Estimated by a model fitted to DFT

alpha-quartz germanium dioxide, Te_O–Li_i center | ML-HSE06 | binding energy (positive means attraction) for neutral pair from neutral constituents 0.69 eV
Cu2O (space group Pn-3m), C on Cu's site next to Mg on Cu's site | surrogate HSE06 (remark: shallow levels aren't counted) | (+2/+1) defect level above the top of the valence band 0.57 eV
wurtzite gallium nitride, Te_N–K_i center | surrogate HSE06 | binding energy (positive means attraction) for neutral pair from neutral constituents -0.28 eV
zinc blende ZnSe, S_i diffusion, doubly negative | ML-predicted r²SCAN | migration barrier 1.1 eV
diamond cubic Si (space group Fd-3m), As on Si's site next to interstitial vanadium (V, which isn't a vacancy) | ML-HSE06 | binding energy (positive means attraction) for neutral pair from neutral constituents 0.49 eV
4H-SiC (space group P63mc), Zr on C's site next to interstitial Mn | ML-HSE06 | binding energy (positive means attraction) for (Zr_C-Mn_i)^+4 from Zr_C^+2 + Mn_i^+2 -0.16 eV
HfO2 (space group Pca21), N on O's site next to interstitial Mn | ML-HSE06 | binding energy (positive means attraction) for neutral pair from neutral constituents 2.55 eV
rutile SnO2 (space group P42/mnm), In on Sn's site next to interstitial Be | ML-estimated HSE06 | binding energy (positive means attraction) for E_F at the VBM 0.42 eV
2H-MoS2 (space group P63/mmc), Zn on Mo's site next to a vacancy of Mo | surrogate HSE06 | binding energy (positive means attraction) for E_F at the VBM 1.66 eV
hexagonal La2O3 (space group P-3m1), Al on La's site next to Be on La's site | ML-predicted HSE06 | binding energy (positive means attraction) for (Al_La-Be_La)^-3 from Al_La^-1 + Be_La^-2 0.23 eV
alpha-tin monoxide, Y_Sn–C_i center | estimated HSE06 | binding energy (positive means attraction) for (Y_Sn-C_i)^+1 from Y_Sn^+1 + C_i^0 0.43 eV
β-silicon nitride, Ga_N–Na_i center | surrogate HSE06 (remark: shallow levels aren't counted) | (+2/+1) defect level above the top of the valence band 1.23 eV